Surrogate-model predictions

According to estimated r²SCAN+rVV10, I4/mcm CoSn2(110) on Fm-3m ScS(100) has a separation work of 1.13 J/m^2.

At the estimated r²SCAN+rVV10 level, P-6m2 ZrTe(10-10) on P42/mnm IrO2(101) shows a separation work of 1.7 J/m^2.

According to estimated r²SCAN+rVV10, I4/mcm Mo5Si3(100) on Fm-3m KCl(100) (remark: this method failed a lab check: work of separation) has a separation work of 0.78 J/m^2.

According to estimated r²SCAN+rVV10, Pnma TiB(001) on P213 CoSi(110) has a separation work of 4.27 J/m^2.

According to estimated r²SCAN+rVV10, F-43m BP(110) on C2/c SrAl4O7(001) has a separation work of 1.38 J/m^2.

At the estimated r²SCAN+rVV10 level, Im-3m Na(110) on F-43m GaN(100) (remark: this method failed a lab check: work of separation) shows a separation work of 2.29 J/m^2.

According to estimated r²SCAN+rVV10, Fm-3m Pd(111) on P-3m1 La2O3(0001) (remark: this method failed a lab check: work of separation) has a separation work of 1.34 J/m^2.

According to estimated r²SCAN+rVV10, R-3m RbYS2(0001) on P4/nmm NdOCl(001) has a separation work of 0.18 J/m^2.

At the estimated r²SCAN+rVV10 level, Zn(0001) on WO2(111) (tugarinovite structure) (remark: this method has passed no lab check, and failed one on pairs that react) shows an ideal work of separation (W_sep) of 0.88 J/m^2.

At the estimated r²SCAN+rVV10 level, Pnma Ni3B(001) on P63/mmc NiSb(10-10) shows a separation work of 2.97 J/m^2.

According to estimated r²SCAN+rVV10, the Co(0001)–Ru-ended RuSi(111) interface (remark: this method has passed no lab check, and failed one on pairs that react) has an ideal work of separation (W_sep) of 3.61 J/m^2.

According to estimated r²SCAN+rVV10, the Mo(110)–Ta3N5(011) interface (remark: this method failed its lab check) has an ideal work of separation (W_sep) of 2.46 J/m^2.

According to estimated r²SCAN+rVV10, P63/mmc Pt2Si3(0001) on Pm-3m CuAu3(111) has a separation work of 2.34 J/m^2.

According to estimated r²SCAN+rVV10, I-43m Pd16S7(110) on Pm-3m Ca3PN(110) (remark: this method failed a lab check: work of separation) has a separation work of 2.35 J/m^2.

According to estimated r²SCAN+rVV10, P6/mmm ThNi2(10-11) on I4/mmm HfH2(112) has a separation work of 2.44 J/m^2.

According to estimated r²SCAN+rVV10, P63/mmc Ti(0001) on P4/mmm PdHg(111) has a separation work of 3.77 J/m^2.